Surrogate-model predictions

trigonal MgAl₂C₂ (101̄1)/tetragonal Sr₂TiO₄ (110) / ML-r2SCAN+rVV10 / work of separation 1.72 J/m²
tetragonal SrGa₄ (112)/cubic Na (110) / ML-r2SCAN+rVV10 / work of separation 0.88 J/m²
tetragonal CoSn₂ (100)/orthorhombic TaB (010) / ML-r2SCAN+rVV10 / work of separation 3.33 J/m²
cubic Nb₃Pt (100)/orthorhombic WTe₂ (001) / ML-r2SCAN+rVV10 / work of separation 1.59 J/m²
Pnma TiSi(210) on Pm-3m MgAu(100) / ML-r2SCAN+rVV10 / work of separation 2.08 J/m²
orthorhombic Fe₃C (010)/tetragonal ZnF₂ (100) / ML-r2SCAN+rVV10 (remark: this method failed a lab check: work of separation) / work of separation 1.74 J/m²
rhombohedral CdCN₂ (011̄2)/rhombohedral GaF₃ (011̄2) / ML-r2SCAN+rVV10 / work of separation 0.63 J/m²
cubic Ge (100)/orthorhombic SrBi₂Ta₂O₉ (100) / ML-r2SCAN+rVV10 / work of separation 1.3 J/m²